Surrogate-model predictions

## Ba (110)/Nb$_{2}$O$_{5}$ (110) (B-type pentoxide type) interface
surrogate r2SCAN+rVV10 results
remark: this method failed a lab check: a work of adhesion's change between two substrates
ideal work of separation: 2.16 J/m^2

## TeO$_{2}$ (100) with a SnO$_{2}$ (110) overlayer
surrogate r2SCAN+rVV10 results
ideal work of separation: 0.67 J/m^2